Learned estimates of DFT results for real and hypothetical materials:

interface of PbTiO3 with YScxIn1−xO3 (x = 0.5) on SrZrO3(001)
functional: an ML model of a dielectric-dependent hybrid with spin–orbit coupling
remark: this method failed a lab check
electron barrier from the first layer into the second: 2.72 eV

PbSnO3/La0.5Bi0.5ScO3 on Sr0.5Pb0.5Zr0.5Sn0.5O3(001)
functional: an ML model of a dielectric-dependent hybrid with spin–orbit coupling
remark: this method failed a lab check
electron barrier from the first layer into the second: 0.89 eV

interface of β-Al0.25In0.25Ga1.5O3 with β-(InxGa1−x)2O3 (x = 0.125) on β-Al1.5Ga0.5O3(010)
functional: an ML model of a dielectric-dependent hybrid with spin–orbit coupling
remark: this method failed a lab check
electron barrier from the first layer into the second: -0.24 eV

interface of AgNbO3 with K0.5Ag0.5Ta0.25Nb0.75O3 on SrTiO3(001)
functional: an ML model of a dielectric-dependent hybrid with spin–orbit coupling
remark: this method failed a lab check
electron barrier from the first layer into the second: 0.07 eV

interface of β-(AlxGa1−x)2O3 (x = 0.375) with β-(AlxGa1−x)2O3 (x = 0.75) on β-Al0.75In0.5Ga0.75O3(010)
functional: an ML model of a dielectric-dependent hybrid with spin–orbit coupling
remark: this method failed a lab check
electron barrier from the first layer into the second: 0.66 eV

interface of KTaO3 with CaTiO3 on SrTiO3(001)
functional: an ML model of a dielectric-dependent hybrid with spin–orbit coupling
remark: this method failed a lab check
electron barrier from the first layer into the second: 0.25 eV

interface of La0.5Bi0.5Al0.75Sc0.25O3 with LaScO3 on Ba0.5Pb0.5TiO3(001)
functional: an ML model of a dielectric-dependent hybrid with spin–orbit coupling
remark: this method failed a lab check
electron barrier from the first layer into the second: 1.75 eV

interface of YScO3 with NaSbO3 on KTa0.25Nb0.75O3(001)
functional: an ML model of a dielectric-dependent hybrid with spin–orbit coupling
remark: this method failed a lab check
electron barrier from the first layer into the second: -4.04 eV

interface of SrZrxGe1−xO3 (x = 0.25) with La0.5Y0.5Al0.75Lu0.25O3 on LaAl0.5Y0.5O3(001)
functional: an ML model of a dielectric-dependent hybrid with spin–orbit coupling
remark: this method failed a lab check
electron barrier from the first layer into the second: 2.48 eV

interface of KTaO3 with LaAlxSc1−xO3 (x = 0.5) on CaZrO3(001)
functional: an ML model of a dielectric-dependent hybrid with spin–orbit coupling
remark: this method failed a lab check
electron barrier from the first layer into the second: 2.62 eV

interface of YLuO3 with Sr0.5Pb0.5Sn0.5Ti0.5O3 on KNbO3(001)
functional: an ML model of a dielectric-dependent hybrid with spin–orbit coupling
remark: this method failed a lab check
electron barrier from the first layer into the second: -2.26 eV

interface of KxAg1−xTaO3 (x = 0.5) with CaTiO3 on LaAl0.25Sc0.75O3(001)
functional: an ML model of a dielectric-dependent hybrid with spin–orbit coupling
remark: this method failed a lab check
electron barrier from the first layer into the second: 0.03 eV

interface of SrTixGe1−xO3 (x = 0.25) with BaxCa1−xHfO3 (x = 0.5) on Sr0.5Pb0.5Ti0.75Ge0.25O3(001)
functional: an ML model of a dielectric-dependent hybrid with spin–orbit coupling
remark: this method failed a lab check
electron barrier from the first layer into the second: 1.41 eV

interface of β-(AlxIn1−x)2O3 (x = 0.75) with β-(AlxGa1−x)2O3 (x = 0.25) on β-In0.25Ga1.75O3(010)
functional: an ML model of a dielectric-dependent hybrid with spin–orbit coupling
remark: this method failed a lab check
electron barrier from the first layer into the second: -0.39 eV

interface of β-AlInxGa1−xO3 (x = 0.5) with β-(InxGa1−x)2O3 (x = 0.125) on β-Ga2O3(001)
functional: an ML model of a dielectric-dependent hybrid with spin–orbit coupling
remark: this method failed a lab check
electron barrier from the first layer into the second: -0.27 eV

interface of BaxCa1−xSnO3 (x = 0.5) with NaSbO3 on LaAl0.5Ga0.5O3(001)
functional: an ML model of a dielectric-dependent hybrid with spin–orbit coupling
remark: this method failed a lab check
electron barrier from the first layer into the second: -1.18 eV

interface of Ba0.5Sr0.5Zr0.25Hf0.75O3 with CaTiO3 on KTaO3(001)
functional: an ML model of a dielectric-dependent hybrid with spin–orbit coupling
remark: this method failed a lab check
electron barrier from the first layer into the second: -1.59 eV

Ba0.5Ca0.5Zr0.5Hf0.5O3/Sr0.5Pb0.5ZrO3 on SrSnO3(001)
functional: an ML model of a dielectric-dependent hybrid with spin–orbit coupling
remark: this method failed a lab check
electron barrier from the first layer into the second: -0.27 eV

KTaO3/LaScO3 on SrTiO3(001)
functional: an ML model of a dielectric-dependent hybrid with spin–orbit coupling
remark: this method failed a lab check
electron barrier from the first layer into the second: 2.69 eV

interface of NaTaxSb1−xO3 (x = 0.25) with CaZrO3 on SrZrO3(001)
functional: an ML model of a dielectric-dependent hybrid with spin–orbit coupling
remark: this method failed a lab check
electron barrier from the first layer into the second: 2.71 eV

interface of LaxBi1−xScO3 (x = 0.5) with NaTaxSb1−xO3 (x = 0.25) on SrTiO3(001)
functional: an ML model of a dielectric-dependent hybrid with spin–orbit coupling
remark: this method failed a lab check
electron barrier from the first layer into the second: -1.05 eV

BaSnO3/Sr0.5Pb0.5Sn0.75Ge0.25O3 on KTa0.75Sb0.25O3(001)
functional: an ML model of a dielectric-dependent hybrid with spin–orbit coupling
remark: this method failed a lab check
electron barrier from the first layer into the second: 0.44 eV

interface of KTaO3 with CaZrO3 on KTaO3(001)
functional: an ML model of a dielectric-dependent hybrid with spin–orbit coupling
remark: this method failed a lab check
electron barrier from the first layer into the second: 2.16 eV

interface of SrxPb1−xTiO3 (x = 0.5) with BaxCa1−xTiO3 (x = 0.5) on Sr0.5Pb0.5Zr0.25Ti0.75O3(001)
functional: an ML model of a dielectric-dependent hybrid with spin–orbit coupling
remark: this method failed a lab check
electron barrier from the first layer into the second: -0.09 eV

interface of SrSnO3 with CaSnO3 on LSAT(001)
functional: an ML model of a dielectric-dependent hybrid with spin–orbit coupling
remark: this method failed a lab check
electron barrier from the first layer into the second: 0.39 eV

interface of KNbO3 with KxAg1−xNbO3 (x = 0.5) on Ba0.5Ca0.5HfO3(001)
functional: an ML model of a dielectric-dependent hybrid with spin–orbit coupling
remark: this method failed a lab check
electron barrier from the first layer into the second: 0.03 eV

interface of Ba0.5Pb0.5Zr0.5Sn0.5O3 with SrSnO3 on KTaO3(001)
functional: an ML model of a dielectric-dependent hybrid with spin–orbit coupling
remark: this method failed a lab check
electron barrier from the first layer into the second: -0.73 eV

interface of β-AlGaO3 with β-(InxGa1−x)2O3 (x = 0.125) on β-AlIn0.5Ga0.5O3(−201)
functional: an ML model of a dielectric-dependent hybrid with spin–orbit coupling
remark: this method failed a lab check
electron barrier from the first layer into the second: -0.80 eV

CaZrO3/KTaO3 on BaSn0.25Ti0.75O3(001)
functional: an ML model of a dielectric-dependent hybrid with spin–orbit coupling
remark: this method failed a lab check
electron barrier from the first layer into the second: -2.09 eV

interface of CaSnO3 with KTaxNb1−xO3 (x = 0.5) on CaHf0.75Ge0.25O3(001)
functional: an ML model of a dielectric-dependent hybrid with spin–orbit coupling
remark: this method failed a lab check
electron barrier from the first layer into the second: -1.02 eV

interface of PbTiO3 with YGaO3 on SrTiO3(001)
functional: an ML model of a dielectric-dependent hybrid with spin–orbit coupling
remark: this method failed a lab check
electron barrier from the first layer into the second: 2.26 eV

interface of β-AlGaO3 with β-Al0.25In0.25Ga1.5O3 on β-Al0.25Ga1.75O3(001)
functional: an ML model of a dielectric-dependent hybrid with spin–orbit coupling
remark: this method failed a lab check
electron barrier from the first layer into the second: -0.93 eV